a-Ga27Ge7S55Se11; ML-r2SCAN+D3 (remark: a learned potential made the glass); formation energy per atom (ΔEf): -0.50 eV/atom